Surrogate-model predictions

ML-estimated r²SCAN run on ZnTe (space group F-43m), interstitial vanadium diffusion, zinc-blende, q = +1 finished: migration barrier = 0.88 eV
surrogate r²SCAN run on ZrSiO4 (space group I41/amd), Ta_i diffusion, zircon-type, q = +2 finished: migration barrier = 0.52 eV